Estimates for ideal, clean interfaces

ML-predicted r²SCAN+rVV10 gives P2<sub>1</sub>/m Ta<sub>2</sub>Se<sub>3</sub> (10-1) deposited on Fm-3m ZrC (100) an interfacial work of separation of 1 J/m^2.